{"compound": "SmYCuW₂O₁₀", "space_group": "P-1, No. 2", "method": "ML-r2SCAN", "splitting of the top two valence bands [eV]": 0.249}
{"compound": "ordered Mg₀.₅Zn₀.₅S", "space_group": "Cm, No. 8", "method": "ML-r2SCAN", "maximum thickness-mode electromechanical coupling coefficient k_t² [%]": 1.10}
{"compound": "C20H20F4CuN14", "space_group": "P-1", "method": "ML-r²SCAN+rVV10 shifted to the HSE06 gap", "optical birefringence at 589 nm": 0.28}
{"compound": "NaFe(TeO4)F", "space_group": "C2/c", "method": "ML-r²SCAN+U", "bandwidth of spin-wave excitations [meV]": 4.7}